Surrogate-model predictions

{"compound": "cubic YH2 (111)/tetragonal PdHg (110) junction", "method": "ML-r²SCAN+rVV10", "work of separation [J/m²]": 1.83}
{"compound": "tetragonal TiAl (110)/fcc Pd (111) junction", "method": "ML-r²SCAN+rVV10", "work of separation [J/m²]": 4.72}
{"compound": "hexagonal LaCu2 (10-11)/hexagonal ZnO (11-20) junction", "method": "ML-r²SCAN+rVV10", "remark": "this method failed a lab check: work of separation", "work of separation [J/m²]": 2.03}
{"compound": "hexagonal Sr (0001)/orthorhombic IrSi (101) junction", "method": "ML-r²SCAN+rVV10", "work of separation [J/m²]": 2.26}
{"compound": "hexagonal MoC (10-10)/wurtzite CuI (11-20) junction", "method": "ML-r²SCAN+rVV10", "remark": "this method failed a lab check: work of separation", "work of separation [J/m²]": 1.23}
{"compound": "orthorhombic CoGe2 (201)/cubic LaRh2 (100) junction", "method": "ML-r²SCAN+rVV10", "work of separation [J/m²]": 3.14}
{"compound": "Pm-3m NbO(100) on R-3m LiRhO2(10-14)", "method": "ML-r²SCAN+rVV10", "remark": "this method failed a lab check: work of separation", "work of separation [J/m²]": 4.44}
{"compound": "P63/mmc Re(0001) on I-42d CaGeN2(110)", "method": "ML-r²SCAN+rVV10", "remark": "this method failed a lab check: work of separation", "work of separation [J/m²]": 2.43}
{"compound": "cubic SrHg (100)/monoclinic Nb6C5 (021) junction", "method": "ML-r²SCAN+rVV10", "work of separation [J/m²]": 1.9}
{"compound": "cubic FeNi3 (110)/monoclinic Nb2Se (001) junction", "method": "ML-r²SCAN+rVV10", "work of separation [J/m²]": 2.92}
{"compound": "1T-PdTe2 (0001)/4H SiC (0001)A junction", "method": "ML-r²SCAN+rVV10", "remark": "this method failed a lab check: work of separation", "work of separation [J/m²]": 1.41}
{"compound": "cubic HfB12 (100)/Ruddlesden-Popper Ca3Ti2O7 (100) junction", "method": "ML-r²SCAN+rVV10", "remark": "this method failed a lab check: work of separation", "work of separation [J/m²]": 2.26}